Rough figures, taken from calculations and perturbed at random.

Checked the approximate r2SCAN meta-GGA Qd for migration of the Au_Ta–V_Ta pair in tantalum metal (Im-3m, no. 229, bcc) and got about 4.2 eV.
We report the approximate r2SCAN meta-GGA Qd for Cr migration by the vacancy mechanism in Ir (Fm-3m, fcc, on Ir's site, paired with a vacancy of Ir) as about 4.34 eV.
Within approximate r2SCAN meta-GGA, the Qd for migration of the Zr_Ti–V_Ti pair in titanium (P63/mmc, no. 194, hcp) comes to 3.10 eV.
According to approximate r2SCAN meta-GGA, the Qd for Au migration by the vacancy mechanism in W (Im-3m, bcc, on W's site, paired with a vacancy of W) equals about 4.72 eV.
With the approximate r2SCAN meta-GGA functional, the Qd for migration of the Sn_W–V_W pair in tungsten works out to about 5.37 eV.
Question: For migration of the Zr_Pt–V_Pt pair in platinum, what is the Qd in approximate r2SCAN meta-GGA? Answer: 1.70 eV.
System: Cu migration by the vacancy mechanism in Al (Fm-3m, fcc, on Al's site, paired with a vacancy of Al); functional: approximate r2SCAN meta-GGA; Qd: 1.0 eV.
